Nb4B3 (space group #12); ML-GGA-PBEsol; formation energy: -0.68 eV atom⁻¹
BaSr3Zr4O12 (space group #123); ML-r²SCANh; high-frequency dielectric constant ε_∞: 4.10
amorphous Zn28In28Sn27W17 oxide; ML-r²SCAN+rVV10 (remark: a learned potential made the glass); energy of formation from the elements: -1.84 eV atom⁻¹
amorphous Ti65Zn35 oxide; ML-r²SCAN+rVV10 (remark: a learned potential made the glass); energy of formation from the elements: -2.85 eV atom⁻¹